# Neural-network predictions for known or invented materials (not first-principles results)

When Fe9V7Sb8 (space group #216) is calculated with ML-r²SCAN, the FM stabilisation energy against the most favourable competing order is -108 meV per magnetic atom.
We ran ML-r²SCAN on ZnSnMg (space group #194) and found that its reflectance R(λ_dip) is 67.3 %.